Values estimated by a neural network for real and hypothetical materials:

At the ML-r2SCAN+rVV10 level, the (103) face of tetragonal Co2MnGe (space group No. 123) shows a γ_surf of 2.36 J m⁻². According to ML-r2SCAN meta-GGA, trigonal Zr3Be2Si2Bi2 (space group No. 164) has an E_f of -0.51 eV per atom. According to ML-r2SCAN+U, trigonal RbMgPuCl6 (space group No. 163) has an E_f of -2.34 eV per atom. At the ML-r2SCAN meta-GGA level, orthorhombic YMo2Cu7Au3 (space group No. 44) shows an E_f of -0.06 eV per atom. According to ML-r2SCAN meta-GGA, Na in Ru at 700 K has a Gibbs energy of GB segregation of -0.93 eV. At the ML-r2SCAN+rVV10 level, the (31-1) face of monoclinic Hg3TeO2 (space group No. 9) shows a γ_surf of 0.31 J m⁻². According to ML-r2SCAN meta-GGA, the (211) face of tetragonal BaCu2Se2 (space group No. 139) has an ionization potential (IP) of 3.66 eV. According to ML-r2SCAN+rVV10, amorphous Hf79Zr16Y5 oxide (remark: a learned potential made the glass) has a formation energy relative to the pure elements of -3.73 eV per atom.